# Properties predicted by machine learning for materials that may not exist

With ML-DFT-r2SCAN, we obtain for the (110) surface of Zr2Pd2Al (Cmmm, No. 65) a WF of 3.96 eV.
Calculations on La5Ge3N9 (Cmce) with ML-DFT-r2SCAN yield an electron effective mass of 1.34 m0.
With ML-DFT-r2SCAN, we obtain for ordered SrZn0.875Cd0.125O2 (I-42m, No. 121) a bulk modulus B of 106 GPa.
Calculations on P21/c Pd7Se2(001) on P21/c LaTaO4(100) with ML-r2SCAN+rVV10 (remark: this method failed a lab check) yield a work of separation of 1.10 J/m^2.
With ML-r2SCAN+rVV10, we obtain for Al2SbOBr7 (P21/m, No. 11) an electron effective mass of 3.9 m0.
With ML-DFT-r2SCAN, we obtain for a film of Tc3Fe on amorphous HfO2 (remark: a learned potential made the glass) a work of separation with slabs frozen at the interface geometry of 2.59 J/m^2.
With ML-r2SCAN+rVV10 with HSE06 band edges, we obtain for the interface between Al(111) and Li2O(110) an n-type Schottky barrier of 2.56 eV.
Calculations on N on Sb's site in Mg3Sb2 (P-3m1) with ML-DFT-HSE06 (remark: further charges may be stable) yield a charge-state transition level (-/0) referenced to the VBM of 0.88 eV.